Learned estimates of DFT results for materials that may not exist (not simulated directly):

[ML-r²SCAN] monoclinic LiYb2Cl5 [C2/c, no. 15]: conduction-band effective mass = 0.41 m_0
[ML-r²SCAN] rhombohedral Ba3Na6Pa6GeO22 [R-3m, no. 166]: conduction-band effective mass = 15.3 m_0
[ML-r2SCAN+rVV10] monoclinic YInS2 [C2/m, no. 12]: conduction-band effective mass = 0.50 m_0
[ML-r²SCAN] monoclinic InFe3O6 [Cm, no. 8]: conduction-band effective mass = 3.9 m_0
[ML-r²SCAN] monoclinic Cd2(CN2)Cl2 [P2_1/c, no. 14]: conduction-band effective mass = 0.45 m_0
[ML-r²SCAN] Na4Al3Ge3O12Cl [P-43n]: conduction-band effective mass = 0.48 m_0
[ML-r2SCAN+rVV10] tetragonal Rb2CdBr2Cl2 [I4/mmm, no. 139]: conduction-band effective mass = 0.46 m_0
[ML-r2SCAN+rVV10] SrAl2O4 [P6322]: conduction-band effective mass = 0.45 m_0
[ML-r²SCAN] trigonal CuHfF6 [P-3m1, no. 164]: conduction-band effective mass = 10.8 m_0
[ML-r²SCAN] trigonal BaCI [P-3m1, no. 164]: conduction-band effective mass = 0.78 m_0
[ML-r2SCAN+U] monoclinic NaLi3CrSbO6 [C2, no. 5]: conduction-band effective mass = 0.72 m_0
[ML-r2SCAN+rVV10] cubic In4TaF9 [P-43m, no. 215]: conduction-band effective mass = 1.16 m_0